Machine-learning estimates for known or invented materials:

We ran an ML model of a dielectric-dependent hybrid + spin-orbit coupling on the junction between Y0.5Bi0.5Sc0.75Lu0.25O3 and CaZr0.75Sn0.25O3, strained to La0.5Bi0.5Al0.25In0.75O3 (001) (remark: this method failed a lab check) and found that its valence-band edge of the first layer above that of the second layer is 1.40 eV. When the junction between Y0.5Bi0.5InO3 and K0.5Ag0.5TaO3, strained to YInO3 (001) is calculated with an ML model of a dielectric-dependent hybrid + spin-orbit coupling (remark: this method failed a lab check), the valence-band edge of the first layer above that of the second layer is 0.53 eV. When the junction between LaScO3 and BaTiO3, strained to SrTiO3 (001) is calculated with an ML model of a dielectric-dependent hybrid + spin-orbit coupling (remark: this method failed a lab check), the valence-band edge of the first layer above that of the second layer is -0.20 eV. When the junction between β-(Al0.125Ga0.875)2O3 and β-Al0.25In0.5Ga1.25O3, strained to β-Al1.25Ga0.75O3 (−201) is calculated with an ML model of a dielectric-dependent hybrid + spin-orbit coupling (remark: this method failed a lab check), the valence-band edge of the first layer above that of the second layer is -0.45 eV. When the junction between Ca0.5Pb0.5SnO3 and BaZr0.25Ti0.75O3, strained to LaAl0.75Sc0.25O3 (001) is calculated with an ML model of a dielectric-dependent hybrid + spin-orbit coupling (remark: this method failed a lab check), the valence-band edge of the first layer above that of the second layer is 0.92 eV. When the junction between La0.5Y0.5Al0.75In0.25O3 and LaAl0.5Sc0.5O3, strained to KTaO3 (001) is calculated with an ML model of a dielectric-dependent hybrid + spin-orbit coupling (remark: this method failed a lab check), the valence-band edge of the first layer above that of the second layer is -0.21 eV. When the junction between Y0.5Bi0.5LuO3 and PbSn0.5Ti0.5O3, strained to KTaO3 (001) is calculated with an ML model of a dielectric-dependent hybrid + spin-orbit coupling (remark: this method failed a lab check), the valence-band edge of the first layer above that of the second layer is 0.39 eV. When Ba0.5Sr0.5Zr0.25Sn0.75O3/Ba0.5Pb0.5TiO3 on BiInO3(001) is calculated with an ML model of a dielectric-dependent hybrid + spin-orbit coupling (remark: this method failed a lab check), the valence-band edge of the first layer above that of the second layer is -1.27 eV. We ran an ML model of a dielectric-dependent hybrid + spin-orbit coupling on the junction between BiGaO3 and PbSnO3, strained to KTaO3 (001) (remark: this method failed a lab check) and found that its valence-band edge of the first layer above that of the second layer is 0.33 eV. When β-Al0.5Ga1.5O3/β-Al0.75In0.25GaO3 on β-In0.25Ga1.75O3(001) is calculated with an ML model of a dielectric-dependent hybrid + spin-orbit coupling (remark: this method failed a lab check), the valence-band edge of the first layer above that of the second layer is 0.09 eV. When the junction between β-(Al0.375Ga0.625)2O3 and β-Al1.25In0.25Ga0.5O3, strained to β-AlGaO3 (010) is calculated with an ML model of a dielectric-dependent hybrid + spin-orbit coupling (remark: this method failed a lab check), the valence-band edge of the first layer above that of the second layer is 0.15 eV. We ran an ML model of a dielectric-dependent hybrid + spin-orbit coupling on the junction between KNbO3 and YInO3, strained to KTaO3 (001) (remark: this method failed a lab check) and found that its valence-band edge of the first layer above that of the second layer is 0.01 eV. We ran an ML model of a dielectric-dependent hybrid + spin-orbit coupling on the junction between Ba0.5Sr0.5HfO3 and KTaO3, strained to KTaO3 (001) (remark: this method failed a lab check) and found that its valence-band edge of the first layer above that of the second layer is -0.10 eV. We ran an ML model of a dielectric-dependent hybrid + spin-orbit coupling on the junction between SrSn0.25Ti0.75O3 and K0.5Na0.5SbO3, strained to GdScO3 (001) (remark: this method failed a lab check) and found that its valence-band edge of the first layer above that of the second layer is 0.54 eV. When the junction between β-Al0.75In0.5Ga0.75O3 and β-Al1.25In0.5Ga0.25O3, strained to β-Al0.75Ga1.25O3 (001) is calculated with an ML model of a dielectric-dependent hybrid + spin-orbit coupling (remark: this method failed a lab check), the valence-band edge of the first layer above that of the second layer is 0.22 eV. We ran an ML model of a dielectric-dependent hybrid + spin-orbit coupling on KNbO3/Ba0.5Pb0.5Hf0.75Ti0.25O3 on Ca0.5Pb0.5SnO3(001) (remark: this method failed a lab check) and found that its valence-band edge of the first layer above that of the second layer is -0.52 eV. When the junction between PbSn0.75Ti0.25O3 and LaSc0.25In0.75O3, strained to SrTiO3 (001) is calculated with an ML model of a dielectric-dependent hybrid + spin-orbit coupling (remark: this method failed a lab check), the valence-band edge of the first layer above that of the second layer is 0.56 eV. We ran an ML model of a dielectric-dependent hybrid + spin-orbit coupling on the junction between Sr0.5Pb0.5HfO3 and NaSbO3, strained to SrZr0.75Ti0.25O3 (001) (remark: this method failed a lab check) and found that its valence-band edge of the first layer above that of the second layer is 1.29 eV. We ran an ML model of a dielectric-dependent hybrid + spin-orbit coupling on β-Al1.25Ga0.75O3/β-Al1.5Ga0.5O3 on β-Al0.25In0.25Ga1.5O3(−201) (remark: this method failed a lab check) and found that its valence-band edge of the first layer above that of the second layer is 0.09 eV. We ran an ML model of a dielectric-dependent hybrid + spin-orbit coupling on the junction between LaAl0.75Lu0.25O3 and Ba0.5Pb0.5TiO3, strained to SrTiO3 (001) (remark: this method failed a lab check) and found that its valence-band edge of the first layer above that of the second layer is -0.78 eV. We ran an ML model of a dielectric-dependent hybrid + spin-orbit coupling on β-Al1.5Ga0.5O3/β-Ga2O3 on β-Al0.25In0.5Sc1.25O3(010) (remark: this method failed a lab check) and found that its valence-band edge of the first layer above that of the second layer is -0.15 eV. We ran an ML model of a dielectric-dependent hybrid + spin-orbit coupling on the junction between β-Al1.5In0.25Ga0.25O3 and β-AlIn0.5Ga0.5O3, strained to β-Al0.75In0.5Ga0.75O3 (−201) (remark: this method failed a lab check) and found that its valence-band edge of the first layer above that of the second layer is -0.35 eV. When the junction between La0.5Y0.5ScO3 and SrTiO3, strained to LaAlO3 (001) is calculated with an ML model of a dielectric-dependent hybrid + spin-orbit coupling (remark: this method failed a lab check), the valence-band edge of the first layer above that of the second layer is -0.04 eV. When the junction between K0.5Ag0.5SbO3 and KNbO3, strained to KTaO3 (001) is calculated with an ML model of a dielectric-dependent hybrid + spin-orbit coupling (remark: this method failed a lab check), the valence-band edge of the first layer above that of the second layer is 0.41 eV.